Machine-learning estimates, not calculations

Within ML-predicted r²SCAN+rVV10, a cubic Nb3Sn(100)/hexagonal Dy(0001) stack is found to have a work of separation of 2.96 J/m2. P63/mmc Os(0001) on Pm-3m NbO(100) was studied in ML-predicted r²SCAN+rVV10, where its work of separation equals 5.06 J/m2.